Output of a DFT surrogate for materials that may not exist (not first-principles results).

1. Ag2CdSnTe3S in Cm, #8, Ag_i: an ML model of the study of a defect (r²SCAN+rVV10, against HSE06's band edges) (remark: further charges may be stable) formation energy of the defect with the Fermi level at mid-gap, under growth conditions that favour it 0.63 eV
2. Ag2PdS3 in C2/m, #12: ML-r2SCAN B_0 70 GPa
3. Cu in P6_3/mmc, #194, dilute Mn impurity: ML-r2SCAN enthalpy of solution from the pure element 0.17 eV
4. BaSrLaWO6 in P-1, #2: ML-r²SCAN+U (remark: without LO-TO splitting) ω_max(Γ) 770 cm⁻¹
5. Hf3ZrZn4Ga8S24 in C2: ML-HSE06+D3 predicted bandgap energy 2.20 eV
6. K3SmAs2S8 in C2/c, (110) surface, from the bulk band edges: ML-HSE06 (remark: 4f levels left out) ionisation energy 6.30 eV
7. MnFeCo2Al4 in R-3m, (10-14) surface: ML-r2SCAN specific surface energy 2.09 J m-2
8. melt-quenched amorphous Hf0.62Zr0.3La0.08Ox: ML-r²SCAN with HSE06's shift (remark: a learned potential made the glass; this method failed a lab check) predicted optical band gap (Tauc) 5.30 eV
9. Lu9As6P7 in P-3m1: ML-r2SCAN formation energy per atom -1.37 eV atom⁻¹
10. melt-quenched amorphous Ga–Ge–Te–Se (18 at.% Ga, 34 at.% Ge, 36 at.% Te and 12 at.% Se): an ML model of a learned potential volumetric mass density 5.11 g cm⁻³
11. Li2CuZn in Fm-3m, #225: ML-r2SCAN shear modulus μ 22.6 GPa
12. Lu3Fe deposited on HfO2, interfacial oxygen 7 nm⁻²: ML-r2SCAN (remark: a learned potential made the glass) work of adhesion W_ad for rigid separation 3.75 J m-2
13. Cu2MgAl in Fm-3m, neutral Cu vacancy, Cu-rich: ML-r2SCAN defect formation enthalpy ΔH_f 0.32 eV
14. amorphous Mg60Si40 oxynitride with 42% N: ML-r²SCAN+rVV10 (remark: a learned potential made the glass) elastic modulus (E) 144 GPa
15. Bi2OS2 in P4/nmm, #129, Na_i: an ML model of the study of a defect (r²SCAN+rVV10, against HSE06's band edges) (remark: further charges may be stable) formation energy of the defect with the Fermi level at mid-gap, under growth conditions that favour it 1.39 eV
16. C4H10Cl2N2NiO2 in P3: ML-HSE06 predicted bandgap energy 5.03 eV
17. Ba2InO3F in P4/nmm, #129: ML-r2SCAN shear modulus μ 36.8 GPa
18. Al3SbTe2 in Immm: ML-r²SCAN+rVV10, from the Fermi surface average plasma frequency 5.20 eV
19. Y4In6SeS2O12 in P2_1/m, #11: ML-HSE06 with spin-orbit coupling where it matters, averaged at 300 K, over all directions average hole effective mass (HSE06) 1.08 m₀
20. Ba2FeCrO5 in Imma, #74: ML-r²SCAN+U (remark: without LO-TO splitting) ω_max(Γ) 731 cm⁻¹
21. melt-quenched amorphous Sb–Se–S (56 at.% Sb, 16 at.% Se and 28 at.% S): ML-r²SCAN+rVV10 (remark: a learned potential made the glass) volumetric mass density 5.05 g cm⁻³
22. Nb (110) coating on ScPO4 (100): ML-r²SCAN+rVV10 with HSE06 band edges φ_Bn 1.81 eV
23. V5Te4 in C2/m, #12: ML-r2SCAN predicted bandgap energy 0.00 eV
24. Ca2Pd2Ag (001) surface in Immm, #71: ML-r2SCAN electron work function 2.24 eV
25. Nb (110) coating on MgF2 (110): ML-r²SCAN+rVV10 with HSE06 band edges φ_Bn 2.53 eV
26. HfO4Cl6 in P-1, #2: ML-HSE06 predicted bandgap energy 3.50 eV
27. Ba0.5Ca0.5Zr0.25Sn0.75O3/PbTi0.5Zr0.5O3 heterojunction grown on Y0.5Bi0.5LuO3(001): an ML model of a dielectric-dependent hybrid+SOC (remark: this method failed a lab check) ΔE_v (Ba0.5Ca0.5Zr0.25Sn0.75O3 relative to PbZr0.5Ti0.5O3) -1.50 eV
28. Np7CrFe7SiO31 in P2_1, #4: ML-r²SCAN+U and HSE06 static dielectric constant κ 19.5
29. La2Mn9Si6 in F-43m, #216: ML-r2SCAN B_0 76 GPa
30. InAlSb2 in I-42d, #122, single Al ↔ In site swap, charge: 0: ML-r²SCAN+rVV10 swap energy ΔE_swap for two nearby atoms 0.07 eV
31. La2GeTe4 in R-3m, #166, single La ↔ Ge site swap, charge: 0: ML-r²SCAN+rVV10 swap energy ΔE_swap for two nearby atoms 0.06 eV
32. amorphous Hf49Ti24Ta16Zr11 oxide: ML-r²SCAN with HSE06's shift (remark: a learned potential made the glass; this method failed a lab check) predicted optical band gap (Tauc) 4.37 eV